Surrogate-model predictions

1. hexagonal Sc₅Si₃(0001) on cubic Co₂MnSi(111): ML-predicted r2SCAN+rVV10 work of separation 3.92 J/m²
2. cubic PdAs₂(110) on orthorhombic Cu₂SnTe₃(010): ML-predicted r2SCAN+rVV10 work of separation 1.04 J/m²